Values estimated by a neural network:

Sr2ZrPt4Al3 [P-4m2] by ML-r²SCAN -> formation energy with SOC -1.00 eV per atom